Estimates for ideal, clean interfaces

## P63/mmc Ti3Al(0001) on Fm-3m Ir(111)
ML-r²SCAN+rVV10 results
interfacial work of separation: 6.06 J/m²

## Fm-3m KF(100) on Pnma SrTa2O6(001)
ML-r²SCAN+rVV10 results
interfacial work of separation: 0.79 J/m²

## C2/m NbTe2(20-1) on P-3m1 MgCl2(0001)
ML-r²SCAN+rVV10 results
remark: this method failed a lab check: work of separation
interfacial work of separation: 0.22 J/m²

## P4/mmm CuAu(101)/R-3m Y2C(0001)
ML-r²SCAN+rVV10 results
interfacial work of separation: 3.12 J/m²

## Fd-3m HfW2(111)/P21/m Ir4Si5(001)
ML-r²SCAN+rVV10 results
interfacial work of separation: 4.6 J/m²

## P42/mnm TiO2(110)/C2/c Nb2O5(100)
ML-r²SCAN+rVV10 results
interfacial work of separation: 1.02 J/m²

## P4/mmm Sr2Nb5O9(001)/I4/m Ta4N5(001)
ML-r²SCAN+rVV10 results
interfacial work of separation: 3.27 J/m²

## P6/mmm ThNi2(0001)/Pnma Ru2Si(100)
ML-r²SCAN+rVV10 results
interfacial work of separation: 5.69 J/m²

## Fm-3m ScS(100)/R-3m PdCoO2(01-15)
ML-r²SCAN+rVV10 results
interfacial work of separation: 3.19 J/m²

## Pm-3m LaMg(110)/Pn-3m SiC2N4(100)
ML-r²SCAN+rVV10 results
remark: this method failed a lab check: work of separation
interfacial work of separation: 2.22 J/m²

## R-3m Bi3Se4(0001)/P63/mmc MnTe(0001)
ML-r²SCAN+rVV10 results
remark: this method failed a lab check: work of separation
interfacial work of separation: 0.41 J/m²

## C2/m Ni3Sn4(001)/P-6m2 WC(10-10)
ML-r²SCAN+rVV10 results
interfacial work of separation: 2.96 J/m²

## Cmcm NiB(110)/P-3m1 Ni2In3(0001)
ML-r²SCAN+rVV10 results
interfacial work of separation: 2.81 J/m²

## P4/mmm TiAl(001) on P4/mmm Sr2Nb5O9(001)
ML-r²SCAN+rVV10 results
interfacial work of separation: 2.76 J/m²

## Pna21 CdP2(100) on R-3 BaSnF6(01-12)
ML-r²SCAN+rVV10 results
interfacial work of separation: 0.37 J/m²

## Fm-3m Ag(100)/Pca21 CoAsS(010)
ML-r²SCAN+rVV10 results
remark: this method failed a lab check: work of separation
interfacial work of separation: 1.29 J/m²

## I4/mmm TiH2(112)/Fd-3m La2Zr2O7(110)
ML-r²SCAN+rVV10 results
remark: this method failed a lab check: work of separation
interfacial work of separation: 1.05 J/m²

## I41/amd TiO2(112) on Pnma LaCrO3(001)
ML-r²SCAN+rVV10 results
interfacial work of separation: 1.51 J/m²

## Pm-3m LaCd(110)/P42/mnm RuO2(101)
ML-r²SCAN+rVV10 results
interfacial work of separation: 3.19 J/m²

## Na(110) on a rock salt-type ZrC(001) substrate
ML-r²SCAN+rVV10 results
remark: this method has passed no lab check, and failed one on pairs that react
interfacial work of separation: 0.9 J/m²

## Pm-3m Sc3InN(100)/R-3m Ca2Pt3O8(0001)
ML-r²SCAN+rVV10 results
remark: this method failed a lab check: work of separation
interfacial work of separation: 5.67 J/m²

## Pnma Ni2Si(100)/Pnnm Bi2O2S(021)
ML-r²SCAN+rVV10 results
remark: this method failed a lab check: work of separation
interfacial work of separation: 1.49 J/m²

## I4/mmm WSi2(001)/P-3m1 Ta2C(0001)
ML-r²SCAN+rVV10 results
interfacial work of separation: 4.91 J/m²

## I-42d ZnGeAs2(110)/P3121 BeF2(10-11)
ML-r²SCAN+rVV10 results
interfacial work of separation: 0.38 J/m²

## P63/mmc Ti2AlC(0001) on P21 Te2O5(001)
ML-r²SCAN+rVV10 results
remark: this method failed a lab check: work of separation
interfacial work of separation: 4.07 J/m²

## P4/mbm YB4(100) on Pmn21 AgCd2GaS4(100)
ML-r²SCAN+rVV10 results
remark: this method failed a lab check: work of separation
interfacial work of separation: 1.96 J/m²

## P-62m Pd2Ge(10-10)/Fm-3m Cu(100)
ML-r²SCAN+rVV10 results
interfacial work of separation: 2.95 J/m²

## Im-3m Na(100) on F-43m ScAuSn(100)
ML-r²SCAN+rVV10 results
remark: this method failed a lab check: work of separation
interfacial work of separation: 1.19 J/m²

## Pm-3m HoRh(100)/R3c LiTaO3(11-20)
ML-r²SCAN+rVV10 results
remark: this method failed a lab check: work of separation
interfacial work of separation: 2.06 J/m²

## P4/mmm TiAlN2(110) [rock salt (100)]/I4/m Ba2CaWO6(110)
ML-r²SCAN+rVV10 results
remark: this method failed a lab check: work of separation
interfacial work of separation: 2.84 J/m²

## P21/m Ir4Si5(001)/I-42d MgGeAs2(100)
ML-r²SCAN+rVV10 results
remark: this method failed a lab check: work of separation
interfacial work of separation: 2.14 J/m²

## I4/mmm WSi2(001)/P6/mmm LaZn5(11-21)
ML-r²SCAN+rVV10 results
interfacial work of separation: 2.63 J/m²